ML estimates for known or invented materials (not simulated directly).

Formula & Theory & Remark & n-type Schottky barrier [eV] \\
\hline
PtBi$_{2}$/GaN(000-1) stack & ML-r²SCAN with HSE06 band edges & this method failed a lab check & 1.95 \\
Mg$_{2}$Y/β-Ga$_{2}$O$_{3}$(-201) stack & ML-r²SCAN with HSE06 band edges & this method failed a lab check & -0.30 \\
Pt2Ge on GaN(10-10) & ML-r²SCAN with HSE06 band edges & this method failed a lab check & 1.09 \\
VN/SiGe(001) stack & ML-r²SCAN with HSE06 band edges & this method failed a lab check & 0.89 \\